ML-r2SCAN + spin-orbit coupling predicts that C$_{16}$H$_{12}$Br$_{2}$HgN$_{4}$O$_{2}$ (P-1, #2) has a valence spin splitting of 0.00 meV.
ML-r2SCAN + spin-orbit coupling gives Na$_{2}$BaP$_{2}$O$_{7}$ (C2/c, #15) a valence spin splitting of 0.00 meV.
ML-r2SCAN + spin-orbit coupling predicts that Mg$_{5}$Zr$_{3}$F$_{22}$ (P2$_{1}$2$_{1}$2, #18) has a valence spin splitting of 0.11 meV.
ML-r2SCAN + spin-orbit coupling predicts that RaRe$_{2}$O$_{8}$ (C2/m, #12) has a valence spin splitting of 0.00 meV.
ML-r2SCAN + spin-orbit coupling predicts that CeCd(VSe$_{4}$)$_{2}$ (I-4m2, #119) has a valence spin splitting of 0.57 meV.
ML-r2SCAN + spin-orbit coupling gives Mg$_{3}$Ga(LuO$_{3}$)$_{3}$ (R-3, #148) a valence spin splitting of 0.00 meV.
ML-r2SCAN + spin-orbit coupling gives Fe2Al2Sb2O9 (Pbam) a valence spin splitting of 0.00 meV.
ML-r2SCAN + spin-orbit coupling predicts that AcSnCdBr (R-3m, #166) has a valence spin splitting of 0.00 meV.
ML-r2SCAN + spin-orbit coupling gives Li$_{2}$LaMg$_{2}$InO$_{6}$ (C2/m, #12) a valence spin splitting of 0.00 meV.
ML-r2SCAN + spin-orbit coupling predicts that LiSrYS$_{3}$ (C2/m, #12) has a valence spin splitting of 0.00 meV.
ML-r2SCAN + spin-orbit coupling gives Fr$_{2}$Cs$_{6}$MgBr$_{14}$ (P-4n2, #118) a valence spin splitting of 0.02 meV.
ML-r2SCAN + spin-orbit coupling predicts that Li$_{4}$ZnTeO$_{6}$ (C2, #5) has a valence spin splitting of 4.27 meV.